Estimates from a network trained on simulations for known or invented materials (not simulated directly).

| formula | symmetry | functional | shear modulus μ [GPa] |
|---|---|---|---|
| V$_{2}$Al | Fmmm | ML-r2SCAN | 81 |
| Fr$_{4}$Rb$_{12}$Al$_{7}$Co$_{8}$W$_{8}$N$_{21}$ | P$\bar{1}$ | ML-r2SCAN | 14.1 |
| La$_{7}$Ir$_{5}$ | C2/m | ML-r2SCAN | 19.5 |
| ScMnIr$_{4}$Ga$_{2}$ | P4/mmm | ML-r2SCAN | 101 |
| ZnSrCuO$_{3}$ | P4/ncc | ML-r2SCAN | 50 |
| Ti$_{4}$AuC$_{2}$Sb | P$\bar{6}$m2 | ML-r2SCAN | 69 |
| Mg29Si8C8F30 | P-3m1 | ML-r2SCAN | 63 |
| HgTeS2 | C2/m | ML-r²SCAN+rVV10 | 13.5 |